Calculated results with some random noise added

Task: estimate the approximate HSE06 result for the nearest-neighbour pair of the Nb-on-Hf substitution and S at a site normally held by O in monoclinic HfO2 (remark: some electrons of Nb_Hf–S_O(-2) may be the host's own; a level of Nb_Hf–S_O may be missing).
Answer: energy of the -1/-2 transition below the conduction band bottom -0.13 eV

Task: estimate the approximate HSE06 result for the B_C-F_i pair in 4H-SiC [P63mc].
Answer: transition level below conduction band (+2/+1) 3.2 eV

Task: estimate the approximate HSE06 result for an Au atom occupying a Si site paired with B replacing a Si atom in silicon.
Answer: transition level below conduction band (-1/-2) 0.03 eV

Task: estimate the approximate HSE06 result for the 1NN complex of a vacancy left by a missing Sc atom with Si occupying one Sc site in bixbyite Sc2O3 (remark: the host may rearrange around Si_Sc–v_Sc(+1)).
Answer: ε(+1/-2) measured down from the conduction band edge 4.05 eV

Q: What does approximate HSE06 give for a F atom occupying an O site next to a Ti_Hf substitution in Hf0.5Zr0.5O2 in hafnia's polar orthorhombic form, with Hf and Zr in alternate (001) planes?
A: The distance of the +2/+1 level below the conduction band is 5.3 eV.

Task: estimate the approximate HSE06 result for a single Mg atom replacing In directly beside substitutional Mg on the In site in c-In2O3 (remark: the host may rearrange around Mg_In–Mg_In(+1)).
Answer: transition level below conduction band (+1/0) 1.99 eV

Q: What does approximate HSE06 give for Si on the B site next to a V_B vacancy in bulk hexagonal BN (remark: Si_B–v_B(+1) has rearranged away from the named sites)?
A: The +1/0 level below the conduction band minimum is 3.54 eV.

Q: What does approximate HSE06 give for the N-on-O substitution adjacent to Al substituting for Si in HfSiO4 [I41/amd] (remark: Al_Si–N_O(+4) has rearranged away from the named sites)?
A: The distance of the +4/+3 level below the conduction band is 5.6 eV.

Q: What does approximate HSE06 give for a single Sb vacancy in the first coordination shell of Zn at a site normally held by Ga in zinc-blende GaSb [F-43m] (remark: the host may rearrange around Zn_Ga–v_Sb(-2))?
A: The 0/-2 thermodynamic level below the CBM is 0.41 eV.

Q: What does approximate HSE06 give for a complex of an Al atom occupying a Ga site and a H atom at an interstitial site in wurtzite GaN [P63mc]?
A: The E_C − ε(+1/-1) is 0.63 eV.

Q: What does approximate HSE06 give for a complex of the Zn-on-Al substitution and the Be_Al substitutional defect at nearest-neighbour separation in wurtzite AlN [P63mc]?
A: The transition level below conduction band (+1/0) is 5.43 eV.

Q: What does approximate HSE06 give for strontium replacing a zirconium atom beside a niobium atom occupying a zirconium site in monoclinic ZrO2 (remark: the host may rearrange around Nb_Zr–Sr_Zr(+2); a lower state of Nb_Zr–Sr_Zr(+2) may be missing; the host may rearrange around Nb_Zr–Sr_Zr(+1))?
A: The +2/+1 transition level relative to the CBM (downward) is 4.41 eV.

Task: estimate the approximate HSE06 result for a vacant O site next to In at a site normally held by Sn in rutile SnO2 (remark: at or just beyond a band edge in HSE06).
Answer: charge transition level (+1/-1) below the conduction band minimum -0.04 eV

Task: estimate the approximate HSE06 result for a complex of Sr at a site normally held by La and Zr on the La sublattice at nearest-neighbour separation in hexagonal La2O3 (remark: the host may rearrange around Sr_La–Zr_La(-1)).
Answer: transition level below conduction band (0/-1) 0.26 eV